Machine-learning estimates, not calculations

ferroelectric orthorhombic HfO2, N_O-Na_Hf complex
functional: ML-HSE06
binding energy (positive if they attract) (N_O(+3) + Na_Hf(-1) → N_O–Na_Hf(+2)): 3.25 eV

diamond cubic Si, nearest-neighbor pair of Pd in place of one Si atom and a Pd atom occupying a Si site
functional: ML-HSE06
remark: shallow levels aren't counted
transition level above valence band (+2/+1): 0.05 eV

α-Al2O3, F occupying one O site and one Ca atom in place of a host Al atom on neighbouring sites
functional: estimated HSE06
neutral-state association energy: 8.02 eV

SiC (space group F-43m), interstitial cobalt diffusion, 3C, charge 0
functional: estimated r2SCAN
migration enthalpy: 1.84 eV

rutile SnO2 (space group P42/mnm), Sb on Sn's site next to Se on O's site
functional: estimated HSE06
complex binding energy, Sb_Sn(+1) + Se_O(+4) → Sb_Sn–Se_O(+5): -1.28 eV

bixbyite In2O3, one C atom in place of a host O atom as a nearest neighbour of the Cu interstitial
functional: surrogate HSE06
Fermi-level-dependent binding energy at the conduction band's bottom: 1.17 eV

monoclinic ZrO2, single Cr interstitial and Cl at a site normally held by O side by side
functional: estimated HSE06
remark: shallow levels aren't counted
E(+3/+2) − E_VBM: 2.56 eV

germanium, nearest-neighbour configuration of the O_i defect and a single Ru atom replacing Ge
functional: ML-predicted HSE06
binding energy (positive if they attract) (Ru_Ge(0) + O_i(0) → Ru_Ge–O_i(0)): 0.45 eV

rutile TiO2, interstitially diffusing Mo in charge state +4
functional: ML-estimated r2SCAN
migration barrier: 1.52 eV

Hf0.5Zr0.5O2 in hafnia's polar orthorhombic form, with Hf and Zr in alternate (001) planes, complex of substitutional As on the O site and substitutional Te on the O site at nearest-neighbour separation
functional: ML-HSE06
binding energy (positive if they attract) (Fermi level at mid-gap): 0.72 eV

wurtzite GaN (space group P63mc), complex of interstitial F and an extra, interstitial N atom
functional: surrogate HSE06
fixed-charge binding energy (q = 0): 1.08 eV

ZrSiO4 (space group I41/amd), substitutional Al on the Si sublattice next to substitutional Cl on the O sublattice
functional: surrogate HSE06
binding energy associated with Al_Si(-1) + Cl_O(+1) → Al_Si–Cl_O(0): 0.84 eV

AlAs (space group F-43m), Cl migration by the vacancy mechanism, zinc-blende, on As's site, paired with a vacancy of As, charge +1
functional: surrogate HSE06
diffusion barrier: 2.63 eV

α-quartz SiO2 (space group P3221), Sn on the Si site next to a missing O atom
functional: ML-estimated HSE06
remark: shallow levels aren't counted
0/-1 level, VBM-referenced: 6.23 eV

cubic GaAs, Cu_Ga substitutional defect in the first coordination shell of C at an interstitial site
functional: estimated HSE06
remark: shallow levels aren't counted
ε(0/-1) above the valence band maximum: 0.78 eV

zinc-blende ZnSe, nearest-neighbor pair of zinc on the selenium site and silicon at a selenium site
functional: ML-predicted HSE06
remark: shallow levels aren't counted
+3/+2 charge-state transition energy above the VBM: 0.04 eV

beta-Ga2O3 (space group C2/m), nearest-neighbor pair of Re substituting for Ga and I replacing an O atom
functional: ML-HSE06
remark: shallow levels aren't counted
thermodynamic charge transition level (+4/+3) from the valence band: 1.09 eV

TiSi2 (space group Fddd), Sr migration by the vacancy mechanism, C54, on Si's site, paired with a vacancy of Si
functional: ML-r2SCAN
migration barrier: 1.88 eV

zinc-blende InP, Sn atom occupying an In site beside Al in place of one In atom
functional: surrogate HSE06
E_B (neutral): -0.02 eV

periclase (MgO), complex of B at a Mg site and La replacing a Mg atom
functional: surrogate HSE06
remark: shallow levels aren't counted
transition level for 0/-1 relative to the VBM: 6.09 eV

quartz-type GeO2, nearest-neighbor pair of Cu substituting for Ge and a C atom occupying a Ge site
functional: surrogate HSE06
binding energy in the neutral charge state: 1.1 eV

Mo, Bi_Mo + V_Mo complex, bcc
functional: ML-estimated r2SCAN
kinetic barrier to long-range diffusion: 1.78 eV